Estimated by a model fitted to DFT

According to ML-estimated HSE06, the 1NN complex of Be on the B sublattice with a single Sc atom replacing B in hexagonal BN has a neutral binding energy of 1.09 eV.

According to surrogate HSE06, a single S atom replacing N next to the N monovacancy in β-Si3N4 (P63/m) has a binding energy associated with S_N(-1) + v_N(-1) → S_N–v_N(-2) of 1.87 eV.

According to ML-estimated HSE06, the 1NN complex of the C_O substitutional defect with Na on the Hf sublattice in monoclinic HfO2 (P21/c) has an energy released by the reaction C_O(+3) + Na_Hf(-3) → C_O–Na_Hf(0) of 3.27 eV.

At the surrogate HSE06 level, H at an interstitial site adjacent to the B-on-Zn substitution in zinc-blende ZnTe shows a binding energy (positive if they attract) (Fermi level at mid-gap) of 1.19 eV.

According to estimated HSE06, a nearest-neighbor pair of a Cu atom at an interstitial site and Na in place of one Al atom in alpha-Al2O3 has a binding energy (positive if they attract) (between neutral defects) of 9.99 eV.

According to ML-HSE06, substitutional Mg on the Ga site immediately neighbouring a vacancy left by a missing Ga atom in wurtzite GaN (P63mc) has a binding energy of the +1 complex of 1.01 eV.

At the estimated HSE06 level, a nearest-neighbor pair of interstitial Fe and Ti on the Al site in 2H-AlN shows an energy gain upon Ti_Al(+1) + Fe_i(0) → Ti_Al–Fe_i(+1) of 0.58 eV.

At the ML-HSE06 level, the Li_i defect paired with the Re-on-C substitution at nearest-neighbour distance in diamond shows a binding energy (positive if they attract) (Fermi level at the conduction band's bottom) of 3.47 eV.

At the ML-predicted hybrid DFT (HSE06) level, a defect pair of interstitial vanadium and interstitial manganese in c-Si shows a complex binding energy (neutral pair from neutral constituents, positive = bound) of 1.29 eV.

According to estimated HSE06, carbon in place of one tin atom paired with gallium at a tin site in litharge-type SnO has an equilibrium binding energy at the conduction band's bottom of 0.18 eV.

At the ML-HSE06 level, one Ga atom in place of a host Si atom paired with an interstitial N atom at nearest-neighbour distance in 4H-SiC shows a binding energy, neutral complex from neutral partners of 1.59 eV.

At the ML-HSE06 level, the first-neighbour pair formed by interstitial K and Lu on the Ce sublattice in fluorite CeO2 shows a binding energy (positive if they attract) (Lu_Ce(0) + K_i(+1) → Lu_Ce–K_i(+1)) of 0.42 eV.

At the ML-estimated HSE06 level, the Be_i-O_i pair in monoclinic ZrO2 (P21/c) shows a binding energy for Be_i(+2) + O_i(-2) → Be_i–O_i(0) of 1.49 eV.

According to ML-predicted HSE06, S on the O sublattice adjacent to Cl occupying one O site in cuprite Cu2O has a binding energy for all-neutral constituents of -0.06 eV.

At the surrogate HSE06 level, the nearest-neighbour configuration of one In atom in place of a host Zr atom and Si occupying one Hf site in Hf0.5Zr0.5O2 in hafnia's polar orthorhombic form, with Hf and Zr in alternate (001) planes shows a fixed-charge binding energy (q = +1) of 0.46 eV.

At the surrogate HSE06 level, the C-on-Be substitution adjacent to the Cu-on-Be substitution in wurtzite BeO (P63mc) shows a binding energy of the complex formed via C_Be(-4) + Cu_Be(-1) → C_Be–Cu_Be(-5) of -0.84 eV.